Formula; Theory; Remark; W_sep [J/m2]
CeO2 (111) (Fm-3m) with a PtAs2 (100) (Pa-3) overlayer; ML-r²SCAN+rVV10; this method failed a lab check; 1.0
Pm-3n V3Ge(100) on R-3m CuGaO2(11-20); ML-r²SCAN+rVV10; this method failed a lab check; 2.8
R32 Ni3Se2(10-11) on F-43m GaP(100), fit 3; ML-r²SCAN+rVV10; this method failed a lab check; 1.3
ScPtSb (110) (F-43m) with a Pd2B (010) (Pnnm) overlayer, lattice match 2; ML-r²SCAN+rVV10; this method failed a lab check; 2.2
Cu2WS4 (001) (I-42m) with a ThGe (100) (Fm-3m) overlayer; ML-r²SCAN+rVV10; this method failed a lab check; 0.6
P21/c Pb2O3(10-1) on Fm-3m MgO(100); ML-r²SCAN+rVV10; this method failed a lab check; 0.7
MgPd (110) (Pm-3m) with a Mo3Ga (100) (Pm-3n) overlayer; ML-r²SCAN+rVV10; this method failed a lab check; 3.0
GaN (10-10) (P6_3mc) with a SiC2N4 (110) (Pn-3m) overlayer; ML-r²SCAN+rVV10; this method failed a lab check; 0.7
Hg3S2Cl2 (100) (I2_13) with an AlPO4 (10-10) (P3_121) overlayer; ML-r²SCAN+rVV10; this method failed a lab check; 0.6
MgPd (111) (Pm-3m) with a LuIr2 (111) (Fd-3m) overlayer, lattice match 2; ML-r²SCAN+rVV10; this method failed a lab check; 3.6
P63/mmc Ti3Al(10-10) on P21/c ZnAs2(100); ML-r²SCAN+rVV10; this method failed a lab check; 2.4
LiPb (11-20) (R-3m) with an IrO2 (101) (P4_2/mnm) overlayer; ML-r²SCAN+rVV10; this method failed a lab check; 2.4
HgCdTe2 (001) (P-4m2) [zincblende (100)] with an In (110) (I4/mmm) overlayer; ML-r²SCAN+rVV10; this method failed a lab check; 0.5
In (110) (I4/mmm) with a Mg (10-10) (P6_3/mmc) overlayer; ML-r²SCAN+rVV10; this method failed a lab check; 1.3
B4C (010) (Cm) with a CaO2H2 (0001) (P-3m1) overlayer; ML-r²SCAN+rVV10; this method failed a lab check; 1.4
Fm-3m SrO(100) on I41/a CaMoO4(001); ML-r²SCAN+rVV10; this method failed a lab check; 0.7
Ta3I7 (001) (Cmce) with a Na (100) (Im-3m) overlayer; ML-r²SCAN+rVV10; this method failed a lab check; 0.7
R-3m KDyS2(10-11) on Pm-3m TbZn(100); ML-r²SCAN+rVV10; this method failed a lab check; 1.2
R3m CsGeI3(11-20) on P42/mnm TiO2(100); ML-r²SCAN+rVV10; this method failed a lab check; 0.3
Fm-3m Ag(111) on P6/mmm HfB2(10-11); ML-r²SCAN+rVV10; this method failed a lab check; 2.4
I-42d AgAlS2(101) on P4/nmm PrOI(001); ML-r²SCAN+rVV10; this method failed a lab check; 0.2
Bi2Se3 (0001) (R-3m) with a CaMg2N2 (0001) (P-3m1) overlayer; ML-r²SCAN+rVV10; this method failed a lab check; 0.5
GaAs (110) (F-43m) with a CuAl (001) (C2/m) overlayer, lattice match 2; ML-r²SCAN+rVV10; this method failed a lab check; 1.5
Hf2Si (001) (I4/mcm) with a ScNi2 (111) (Fd-3m) overlayer; ML-r²SCAN+rVV10; this method failed a lab check; 4.6
Si3N4 (10-10) (P6_3/m) with a NiAs (10-10) (P6_3/mmc) overlayer; ML-r²SCAN+rVV10; this method failed a lab check; 1.6
HgF2 (111) (Fm-3m) with an InN (0001)A (P6_3mc) overlayer; ML-r²SCAN+rVV10; this method failed a lab check; 2.0
BiVO4 (010) (C2/c) with a Na2PtO2 (011) (Immm) overlayer; ML-r²SCAN+rVV10; this method failed a lab check; 0.8
Rb2PbCl6 (100) (Fm-3m) with a LiF (100) (Fm-3m) overlayer; ML-r²SCAN+rVV10; this method failed a lab check; 0.1
KInTe2 (110) (I4/mcm) with a W (100) (Im-3m) overlayer; ML-r²SCAN+rVV10; this method failed a lab check; 1.5
C2/m Ga2O3(100) on I4/mmm Ba3In2O6(001); ML-r²SCAN+rVV10; this method failed a lab check; 1.1
Fm-3m PbTe(110) on Pnnm PtGe2(101); ML-r²SCAN+rVV10; this method failed a lab check; 1.1
InGaZnO4 (11-20) (R3m) with a CuInO2 (01-12) (R-3m) overlayer; ML-r²SCAN+rVV10; this method failed a lab check; 1.2